{"compound": "SrMgGa4Ge2", "space_group": "P4/mbm", "method": "ML-r2SCAN", "predicted energy band gap [eV]": 0.00}
{"compound": "MoTe2 monolayer supported on Ti2CCl2", "method": "ML-r2SCAN+rVV10", "work per unit area to rigidly separate the interface [J m⁻²]": 0.27}
{"compound": "hexagonal YGa2(11-20)/rhombohedral Sr3P2O8(0001)", "method": "ML-r2SCAN+rVV10 with HSE06 band edges", "remark": "this method failed a lab check", "Schottky barrier to the conduction band [eV]": 3.87}
{"compound": "kiddcreekite (Cu6SnWS8)", "system": "B interstitial, at the defect's most favorable μ limit", "method": "ML-r2SCAN with HSE06 band edges", "remark": "further charges may be stable", "E_form (EF at midgap) [eV]": 3.00}
{"compound": "TmCuO2", "space_group": "P63/mmc", "method": "ML-r2SCAN+rVV10", "shear modulus μ [GPa]": 39.6}
{"compound": "In2SiSe", "space_group": "I-42d", "system": "(101) slab, from the bulk band edges", "method": "ML-r2SCAN+rVV10", "VBM depth below vacuum [eV]": 5.02}
{"compound": "Ge2Al2OS3", "space_group": "C2", "system": "O-site Pt", "method": "ML-r2SCAN with HSE06 band edges", "remark": "further charges may be stable", "ε(0/−1) − Ev [eV]": 1.19}
{"compound": "Tb6CoBi2", "space_group": "P-62m", "system": "(10-10) slab", "method": "ML-r2SCAN", "WF [eV]": 3.08}
{"compound": "film of Pt3Sn(111) on B-type pentoxide-type Nb2O5(110)", "method": "ML-r2SCAN+rVV10 with HSE06 band edges", "Schottky barrier to the conduction band [eV]": 1.55}
{"compound": "Th8Zr6Ag4C11", "space_group": "Pmc21", "method": "ML-r2SCAN, quasi-harmonic to first order", "r2SCAN-calculated average linear thermal expansivity at T = 300 K [ppm/K]": 7.2}
{"compound": "RbDyS2", "space_group": "R-3m", "system": "S-site Cl", "method": "ML-HSE06", "remark": "further charges may be stable; 4f levels left out", "ε(+1/0) − Ev [eV]": 3.18}
{"compound": "trigonal Ti6O(10-10)/rock-salt NiO(100) interface", "method": "ML-r2SCAN+rVV10", "remark": "this method failed a lab check", "interfacial work of separation [J m⁻²]": 3.71}
{"compound": "Sc9Ti4GaCu6Pt3", "space_group": "P4mm", "system": "vacancy-mediated Sc self-diffusion, path: the easiest", "method": "ML-r2SCAN on a learned potential's paths", "migration barrier Em [eV]": 0.68}
{"compound": "amorphous Sb76Ta15Ca9 oxynitride with 29% N", "method": "ML-r2SCAN", "remark": "a learned potential made the glass", "ε(0)": 24.1}
{"compound": "Zr3Cr8Co3As9", "space_group": "P-43m", "method": "ML-r2SCAN", "bulk modulus B0 [GPa]": 105}
{"compound": "amorphous Si0.6Mn0.4O1.16N0.29 on GaN", "method": "ML-r2SCAN with hybrid band edges", "remark": "a learned potential made the glass; this method failed a lab check", "electron tunneling barrier [eV]": 2.60}
{"compound": "rock-salt LiF(100) on top of cubic PbTiO3(100), coincidence cell 2", "method": "ML-r2SCAN+rVV10 with HSE06 band edges", "VBO (LiF − PbTiO3) [eV]": -3.48}
{"compound": "CdGaPS", "space_group": "Pca21", "system": "neutral P vacancy, P-rich", "method": "ML-r2SCAN+rVV10", "ΔEf [eV]": 3.61}
{"compound": "a-Nb2O5-La2O3 (50 mol% La2O3, balance Nb2O5)", "method": "ML-r2SCAN+rVV10", "remark": "a learned potential made the glass", "Young's modulus [GPa]": 76}
{"compound": "PbFCl-type NdOCl(001) on top of tetragonal Cu2CdSiTe4(001)", "method": "ML-r2SCAN+rVV10 with HSE06 band edges", "remark": "4f levels left out", "VBO (NdOCl − Cu2CdSiTe4) [eV]": -3.26}
{"compound": "LiTl2CrF6", "space_group": "C2/m", "method": "ML-r2SCAN+U and HSE06", "static dielectric constant ε0": 19.2}
{"compound": "monoclinic Nb2Se(100)/mullite-type Bi2Al4O9(010) interface", "method": "ML-r2SCAN+rVV10", "remark": "this method failed a lab check", "interfacial work of separation [J m⁻²]": 0.96}
{"compound": "Sr2AlNbO6", "space_group": "Fm-3m", "system": "O vacancy", "method": "an ML model of the study of a defect (r2SCAN, against HSE06's band edges)", "remark": "further charges may be stable", "E_f(defect) at EF = (EV + EC)/2 for the most favorable chemical potentials [eV]": -0.92}
{"compound": "CaMg16SnPd2Br4", "space_group": "R-3m", "method": "ML-r2SCAN", "predicted energy band gap [eV]": 0.00}